Surrogate-model predictions

formula; theory; work of separation [J/m²]
Nb5Se4(100)/PdGa(110) interface; ML-predicted r2SCAN+rVV10; 1.19
Pm-3m ThTe(100) on P63/mmc V2GaC(0001); ML-predicted r2SCAN+rVV10; 3.66